Properties predicted by machine learning for possibly hypothetical materials

* Nb3Yb3C [Fd-3m]: ML-DFT (PBEsol) bulk modulus 94 GPa